Surrogate-model predictions

ML-DFT-HSE06 gives substitutional Al neighboring substitutional In (Al_Ge–In_Ge) in diamond-cubic germanium a binding energy (positive if they attract) (between neutral defects) of -0.12 eV.

ML-predicted DFT-HSE06 predicts that a Ca dopant on an Al site neighboring an Y dopant on an Al site (Ca_Al–Y_Al) in rhombohedral LAO (R-3c) has a binding energy (positive if they attract) (Ca_Al(-1) + Y_Al(0) → Ca_Al–Y_Al(-1)) of 0.01 eV.

ML-DFT-HSE06 predicts that a B dopant on a Zr site neighboring a La dopant on a Hf site (B_Zr–La_Hf) in ordered Hf0.5Zr0.5O2 (Pc) (an ordered alloy) has a binding energy (positive if they attract) (B_Zr(+1) + La_Hf(0) → B_Zr–La_Hf(+1)) of 1.69 eV.

estimated DFT-HSE06 gives Bi on Si's site next to interstitial Li in diamond cubic Si (Fd-3m) a binding energy (positive if they attract) (Fermi level at the conduction band's bottom) of 0.18 eV.

estimated DFT-HSE06 gives an Ag dopant on a Ge site neighboring an interstitial F atom (Ag_Ge–F_i) in rutile germania (P42/mnm) a binding energy (positive if they attract) (Ag_Ge(-1) + F_i(0) → Ag_Ge–F_i(-1)) of 1.09 eV.

ML-DFT-HSE06 gives a vacancy of B next to interstitial Cu in cubic BAs (F-43m) a binding energy (positive if they attract) (v_B(0) + Cu_i(+1) → v_B–Cu_i(+1)) of 1.24 eV.

ML-estimated DFT-HSE06 predicts that an interstitial Be atom neighboring the N self-interstitial (Be_i–N_i) in wurtzite gallium(III) nitride has a binding energy (positive if they attract) (Be_i(+2) + N_i(+1) → Be_i–N_i(+3)) of -0.85 eV.

ML-estimated DFT-HSE06 gives Be on Ga's site next to Si on P's site in zinc-blende GaP (F-43m) a binding energy (positive if they attract) (between neutral defects) of 0.2 eV.